Properties predicted by machine learning for possibly hypothetical materials (not simulated directly)

1. strontium copper molybdenum oxide Sr7CuMo16O48 (Cm, #8): ML-r2SCAN+U estimated band gap E_g 1.10 eV
2. Cs2UTl2Cu2Se5 (P2_1, #4): ML-r2SCAN+rVV10 estimated band gap E_g 0.62 eV
3. Sr6Ca2ZnNi3Au6 (P4/mmm, #123): ML-r2SCAN estimated band gap E_g 0.00 eV
4. Sr5ZnIn4 intermetallic (P4/mmm, #123): ML-r2SCAN estimated band gap E_g 0.00 eV